Ni2Ti4MgCaO12 in R3
functional: ML-HSEsol
estimated least direct gap: 4.5 eV